Formula & Space group & Case & Functional & Remark & (+/0) thermodynamic transition level above the valence band edge [eV] \\
\hline
titanite (TiCaSiO$_{5}$) & C2/c, No. 15 & substitutional Nb on the Ti site (Nb$_{\mathrm{Ti}}$) & ML-hybrid DFT (HSE06) & further charges may be stable & 3.90 \\